Predictions of a model fitted to DFT for materials that may not exist (not simulated directly)

ML-r2SCAN shifted to the HSE06 gap gives LaNbPt2Sn2 intermetallic (space group Pmn2_1, No. 31) a predicted onset above band gap of 0.392 eV.
ML-r2SCAN gives a neutral platinum monovacancy (VPt) in MgPd6Pt intermetallic (space group P4/mmm, No. 123) (Pt-rich) a change of net moment of 0.00 μB.
ML-r2SCAN predicts that GeNb (space group Fd-3m, No. 227) has a reflectance (450 nm) of 47.9 %.
ML-r2SCAN predicts that Sr3InN3 (strontium indium nitride) (space group P6_3/m, No. 176) (at 300 K) has an isochoric heat capacity of 1.76 MJ/(m³ K).